Machine-learning estimates for possibly hypothetical materials (not simulated directly)

At the ML-DFT-r2SCAN level, Ba₃In₂Si₄ (C2/m) shows a B0 of 46.5 GPa.

According to ML-r2SCAN+rVV10 with HSE06 band edges, the Be vacancy (VBe) in Be₃Se₂S (P31m) (remark: further charges may be stable) has a (0/-) charge transition level above the VBM of 0.71 eV.